Source of all values: a machine-learned model estimating the named method's output, not calculations or measurements. Some random noise has been added.

In this work, the impurity-modified work of separation for the CuZn(110)/Mo2C(111) (ζ-Fe2N structure) junction incorporating 13.6 atoms/nm² of Cl (remark: not checked against measurements) at the ML-predicted r2SCAN level is 1.7 J/m².
For Rh(111) on Ta-ended tungsten carbide-type TaN(0001) with O impurities at 3.8e14 cm⁻² trapped beneath the film (remark: not checked against measurements), the relaxed separation work (lower of the values for leaving the impurity on the film or on the substrate) expected from ML-predicted r2SCAN is 3.8 J/m².
ML-predicted r2SCAN | the Cr_i defect located at the Si(001)/CoAl boundary (remark: an idealized interface) | dopant segregation energy (best interface site relative to the semiconductor interior, negative if the interface is preferred) | -2.09 eV
The ML-predicted r2SCAN result for the minimum segregation energy (interface minus semiconductor interior, at the most favourable site) of interstitial Cr at the interface of GdSi on Si(110) (remark: an idealized interface) is about -2.7 eV.
For the Na(110)/litharge-type SnO(001) boundary decorated with 9.6 P atoms per square nanometre (remark: this method failed a lab check: a work of adhesion's change between two substrates), ML-predicted r2SCAN+rVV10 gives the interfacial work of separation (both surfaces relaxed, impurity retained by the one that binds it more strongly) as about 0.2 J/m².
Going by ML-predicted r2SCAN, the interfacial dopant segregation energy for the Zr_i defect where BaGe meets Si(111) (remark: an idealized interface) should be about -0.7 eV.
Note on Mg substituting for Ge and a single W interstitial in adjacent positions in the SiGe, ordered as zinc blende (the real alloy is random) lattice: binding energy (energy released when two neutral defects form a neutral pair) with ML-predicted HSE06 is 1.7 eV.
With exchange and correlation described by ML-predicted HSE06, the neutral binding energy (referenced to the two isolated neutral defects, positive if pairing is favoured) for Y on a host lattice site next to substitutional C in germanium is about 1.2 eV.
What does ML-predicted HSE06 give for the neutral-state binding energy of Zn at a site normally held by Ge in the first coordination shell of the Re-on-Si substitution in SiGe? 0.0 eV.
Based on ML-predicted HSE06, the neutral-pair binding energy (positive when the pair is more stable than its separate neutral parts) for Al on the Si sublattice as a nearest neighbour of substitutional Se on the Si site in SiGe, ordered as zinc blende (the real alloy is random) is estimated at 1.21 eV.
For one W atom in an interstitial position located at the Si(001)/amorphous Zr0.9Y0.1O1.95 boundary (remark: an idealized interface; a learned potential made the glass), ML-predicted r2SCAN gives the segregation energy (best interface site versus semiconductor bulk, negative values favour pile-up) as about 0.1 eV.
With the ML-predicted r2SCAN functional, the dopant segregation energy (best interface site relative to the semiconductor interior, negative if the interface is preferred) for one Ni atom in an interstitial position at the Ge(111) face beneath a layer of CuSe2 (remark: an idealized interface) works out to -0.54 eV.
With exchange and correlation described by ML-predicted HSE06, the attachment energy (one extra neutral interstitial joining a neutral cluster, positive if bound) for the F_i defect bound to a monovacancy with two Mg substituted in its first shell in silicon is 2.71 eV.
Entry for the nearest-neighbour configuration of Ni occupying one Mo site and one Si atom in place of a host Se atom in monolayer MoSe2: ML-predicted HSE06 pair stabilization energy (energy saved by combining two neutral defects into a neutral complex) = about 2.0 eV.
The ML-predicted HSE06 stepwise interstitial binding energy for Ni at an interstitial site attached to a dopant-vacancy complex of composition PV in silicon (remark: all defects neutral) is 4.0 eV.
